Machine-learning estimates, not calculations

[ML-estimated HSE06] theta-Al2O3, first-neighbour pair formed by substitutional Re on the Al site and the F-on-O substitution (remark: shallow levels aren't counted): distance of the +2/+1 level below the conduction band = 3.39 eV
[surrogate HSE06] InGaZnO4 (P2/m), Re_Zn-Zr_Ga complex, an ordered alloy (remark: shallow levels aren't counted): +5/+4 thermodynamic level below the CBM = 2.31 eV
[surrogate HSE06] HfZrO4 (Pc), Y on the Hf site beside Ca in place of one Hf atom, an ordered alloy (remark: shallow levels aren't counted): +1/0 transition level relative to the CBM (downward) = 4.95 eV
[ML-HSE06] monoclinic ZrO2, silicon in place of one zirconium atom next to a zirconium atom at an interstitial site (remark: shallow levels aren't counted): depth of the 0/-1 level below the CBM = 0.4 eV
[estimated HSE06] 2H-AlN, manganese atom at an interstitial site beside substitutional oxygen on the nitrogen sublattice (remark: shallow levels aren't counted): CBM-referenced depth of ε(+1/0) = 1.18 eV
[surrogate HSE06] silicon, Ni on the Si sublattice as a nearest neighbour of substitutional S on the Si site (remark: shallow levels aren't counted): +2/+1 transition level relative to the CBM (downward) = 0.92 eV
[ML-predicted HSE06] 4H-SiC, single Ti atom replacing C directly beside Be on the Si sublattice (remark: shallow levels aren't counted): transition level below conduction band (0/-1) = 1.41 eV
[ML-predicted HSE06] C (Fd-3m), Mg on C's site next to Sc on C's site (remark: shallow levels aren't counted): charge transition level (0/-1) below the conduction band minimum = 2.72 eV
[ML-predicted HSE06] zinc-blende GaAs, first-neighbour pair formed by one W atom in place of a host Ga atom and C at a site normally held by As (remark: shallow levels aren't counted): ε(+1/0) measured down from the conduction band edge = 0.66 eV